Rough figures, taken from calculations and perturbed at random.

Based on approximate r2SCAN, the (2+/3+) level relative to the valence band maximum for the (Mg_Zn–W_In) defect complex in indium gallium zinc oxide (P2/m, monoclinic, modeled as an ordered alloy) (remark: Mg_Zn–W_In(+3) may not be converged) is estimated at 1.25 eV.
Result for Si_La in hexagonal lanthanum sesquioxide (P-3m1, trigonal), approximate HSE06 level, (-/+) level relative to the valence band maximum: 4.39 eV.
Applied to the (C_N–N_O) defect complex in sinoite (disilicon dinitride oxide), approximate r2SCAN gives the (2-/-) level relative to the valence band maximum as about 2.70 eV.
This section concerns V_Hf in ordered Hf0.5Zr0.5O2 (Pc, monoclinic, modeled as an ordered alloy) (remark: v_Hf(0) can rearrange into a lower defect; the host may rearrange around v_Hf(0); the host may rearrange around v_Hf(-1); v_Hf can rearrange into a lower defect), whose (-/0) level relative to the valence band maximum in approximate r2SCAN is about 0.35 eV.
Based on approximate HSE06, the (0/+) level relative to the valence band maximum for F on O's site next to Ti on Hf's site in monoclinic HfO2 (P21/c) is estimated at about 3.2 eV.
Using approximate r2SCAN, we find that the (-/0) level relative to the valence band maximum for Ca on Ga's site next to Sc on Ga's site in wurtzite GaN (P63mc) is -0.37 eV.
In the case of Ta on Hf's site next to interstitial N in monoclinic HfO2 (P21/c) (remark: Ta_Hf–N_i(-2) can rearrange into a lower defect; Ta_Hf–N_i can rearrange into a lower defect), the (2-/0) level relative to the valence band maximum from approximate r2SCAN is about 2.49 eV.
Result for Si on Y's site next to a vacancy of Y in cubic Y2O3 (Ia-3) (remark: the host may rearrange around Si_Y–v_Y(+1)), approximate HSE06 level, (2-/+) level relative to the valence band maximum: about 2.35 eV.
Applied to the (N_O–V_O) defect complex in zircon-type hafnium(IV) silicate (remark: the host may rearrange around N_O–v_O(+7); N_O–v_O(+7) may not be converged; the host may rearrange around N_O–v_O(+6); N_O–v_O(+6) may not be converged), approximate r2SCAN gives the (6+/7+) level relative to the valence band maximum as -0.47 eV.
Next is the (V_O–V_O) defect complex in magnesium monoxide, where approximate PBE0 puts the (+/2+) level relative to the valence band maximum at 3.2 eV.
